Estimated by a model fitted to DFT

At the surrogate r2SCAN+rVV10 level, the fcc Rh (111)/fluorite-type HgF2 (111) interface (remark: this method failed a lab check: work of separation) shows a work of separation of 1.53 J m⁻².

At the surrogate r2SCAN+rVV10 level, the cubic ScSb (100)/AlB2-type YbSi2 (11-20) interface shows a work of separation of 1.08 J m⁻².